a-Al2O3–HfO2–SiO2 (44.9 mol% Al2O3, 33.3 mol% HfO2, 21.7 mol% SiO2) by ML-r2SCAN+rVV10 (remark: a learned potential made the glass) → Young's modulus (Y) 139 GPa
ScRhB (P2/m) by ML-r2SCAN, quasi-harmonic to first order → r²SCAN orientation-averaged coefficient of linear thermal expansion at room temperature 8.2 10⁻⁶/K
Zr (I-43m), dilute Pd solute by ML-DFT (r2SCAN) → enthalpy of solution from the pure element -0.78 eV
Mg3Be3Al2N6 (P2_1) by ML-DFT (r2SCAN) → B_0 166 GPa
solid solution of thallium in molybdenum at a temperature of 500 K by ML-DFT (r2SCAN) → ΔG_seg at grain boundaries -1.38 eV
Li2GaGeC6 (P-6m2), vacancy-mediated Ga self-diffusion, path: the easiest by ML-r2SCAN on a learned potential's paths → migration energy barrier 1.07 eV
Ba3Pd on amorphous ZrO2 by ML-DFT (r2SCAN) (remark: a learned potential made the glass; this method failed a lab check) → WF_eff 3.53 eV
a-Al2O3–ZnO (48.1 mol% Al2O3, 51.9 mol% ZnO) by ML-DFT (r2SCAN) (remark: a learned potential made the glass) → total dielectric constant (electronic + ionic) 9.6